Crystal  Method  Remark  Interface separation energy [J m⁻²]
Os(0001) deposited on X2 oxyorthosilicate-type Y₂SiO₅(001)  ML-r2SCAN+rVV10  this method failed a lab check  1.11
Pt(001) deposited on antifluorite-type Na₂O(110)  ML-r2SCAN+rVV10  this method failed a lab check  1.65